{"compound": "cubic Co2MnAl(111) covered by hexagonal YGa2(10-11)", "method": "ML-r2SCAN+rVV10", "remark": "this method failed a lab check", "interface separation energy [J/m^2]": 3.51}
{"compound": "tetragonal NbGa3(112) covered by cubic TiN(100)", "method": "ML-r2SCAN+rVV10", "remark": "this method failed a lab check", "interface separation energy [J/m^2]": 1.72}
{"compound": "rhombohedral PtTe(0001) covered by cubic Ta(110)", "method": "ML-r2SCAN+rVV10", "remark": "this method failed a lab check", "interface separation energy [J/m^2]": 2.36}
{"compound": "cubic PdAs2(100) covered by tetragonal LuVO4(100)", "method": "ML-r2SCAN+rVV10", "remark": "this method failed a lab check", "interface separation energy [J/m^2]": 0.60}
{"compound": "cubic ZnAl2O4(110) covered by cubic ScPt(110)", "method": "ML-r2SCAN+rVV10", "remark": "this method failed a lab check", "interface separation energy [J/m^2]": 2.35}
{"compound": "P-6m2 GaSe(0001) on P42/mnm FeGa3(111)", "method": "ML-r2SCAN+rVV10", "remark": "this method failed a lab check", "interface separation energy [J/m^2]": 0.40}
{"compound": "rhombohedral Al2O3(01-12) covered by cubic ScRh3(110)", "method": "ML-r2SCAN+rVV10", "remark": "this method failed a lab check", "interface separation energy [J/m^2]": 1.84}
{"compound": "F-43m InP(110) on F-43m ZnTe(100)", "method": "ML-r2SCAN+rVV10", "remark": "this method failed a lab check", "interface separation energy [J/m^2]": 0.75}
{"compound": "cubic Mg2GeO4(110) covered by cubic LuRh2(110)", "method": "ML-r2SCAN+rVV10", "remark": "this method failed a lab check", "interface separation energy [J/m^2]": 3.17}
{"compound": "hexagonal HfB2(0001) covered by rhombohedral KErTe2(0001)", "method": "ML-r2SCAN+rVV10", "remark": "this method failed a lab check", "interface separation energy [J/m^2]": 0.59}
{"compound": "P21/m PbTi3O7(101) on Fm-3m Rb2S(110), fit 2", "method": "ML-r2SCAN+rVV10", "remark": "this method failed a lab check", "interface separation energy [J/m^2]": 0.86}
{"compound": "rhombohedral Bi(01-12) covered by orthorhombic Nb3B4(001)", "method": "ML-r2SCAN+rVV10", "remark": "this method failed a lab check", "interface separation energy [J/m^2]": 2.38}
{"compound": "cubic AlSb(100) covered by tetragonal Y2BiO2(103)", "method": "ML-r2SCAN+rVV10", "remark": "this method failed a lab check", "interface separation energy [J/m^2]": 1.15}
{"compound": "cubic BeSe(110) covered by cubic MgAl2O4(110)", "method": "ML-r2SCAN+rVV10", "remark": "this method failed a lab check", "interface separation energy [J/m^2]": 1.53}
{"compound": "cubic SrS(100) covered by tetragonal Pt2Si(101)", "method": "ML-r2SCAN+rVV10", "remark": "this method failed a lab check", "interface separation energy [J/m^2]": 0.99}
{"compound": "rhombohedral LaCuO2(01-12) covered by trigonal HfS2(0001)", "method": "ML-r2SCAN+rVV10", "remark": "this method failed a lab check", "interface separation energy [J/m^2]": 0.44}
{"compound": "tetragonal PdSe(001) covered by rhombohedral Ba2NF(0001)", "method": "ML-r2SCAN+rVV10", "remark": "this method failed a lab check", "interface separation energy [J/m^2]": 1.17}
{"compound": "orthorhombic Ga(100) covered by orthorhombic Cu3Al(100)", "method": "ML-r2SCAN+rVV10", "remark": "this method failed a lab check", "interface separation energy [J/m^2]": 2.05}
{"compound": "hexagonal ZnS(10-10) [4H polytype] covered by trigonal Sb2Te(0001)", "method": "ML-r2SCAN+rVV10", "remark": "this method failed a lab check", "interface separation energy [J/m^2]": 0.36}
{"compound": "cubic BaO(100) covered by hexagonal LaCu2(0001)", "method": "ML-r2SCAN+rVV10", "remark": "this method failed a lab check", "interface separation energy [J/m^2]": 1.06}
{"compound": "tetragonal Sr4As2O(001) covered by hexagonal SrIn2P2(0001)", "method": "ML-r2SCAN+rVV10", "remark": "this method failed a lab check", "interface separation energy [J/m^2]": 1.03}
{"compound": "Pm-3m HoMg(100) on I-42d CdSiAs2(110)", "method": "ML-r2SCAN+rVV10", "remark": "this method failed a lab check", "interface separation energy [J/m^2]": 2.80}
{"compound": "cubic LiI(110) covered by cubic BaSnO3(100)", "method": "ML-r2SCAN+rVV10", "remark": "this method failed a lab check", "interface separation energy [J/m^2]": 0.84}
{"compound": "P63/mmc Al5C3N(0001) on Fm-3m LiH(100)", "method": "ML-r2SCAN+rVV10", "remark": "this method failed a lab check", "interface separation energy [J/m^2]": 0.62}